Estimates, from a fitted model

Columns: ML-estimated energy gap [electron volts]; ML-estimated average volume per atom [Å³]; ML-estimated enthalpy of formation ΔH_f [eV atom⁻¹]; ML-estimated bulk modulus B [GPa]
Rb0.98K0.02F: 10.1 22.7 -2.88 27.7
AgI0.99Cl0.01: 2.8 34.1 -0.31 24.0
DySrAgS3 (dysprosium strontium silver sulfide) [Cmcm]: 2.6 22.9 -1.84 59
YbZrSbI4: 1.1 37.7 -1.20 19.9
Si0.81Ge0.19: 1.0 20.5 -0.06 92
Sr2Ni0.13Zn0.87TeO6: 4.1 12.53 -2.34 141
NdOI: 4.5 25.3 -2.98 39.0
Zn0.9Ga0.1As0.1S0.9: 2.7 20.0 -0.94 73